Estimated by a model fitted to DFT

Si, vanadium interstitial next to a vacancy by ML-HSE06 -> association energy (positive = bound) for (v(Si)-vanadium(i))′ formed from v(Si)′ + vanadium(i)^× 3.01 eV